Surrogate-model predictions

Compound & Functional & W_sep [J/m^2] \\
\hline
Pm-3m YbIn(100) on I4/mmm Mn2Au(001) & ML-predicted r2SCAN+rVV10 & 2.63 \\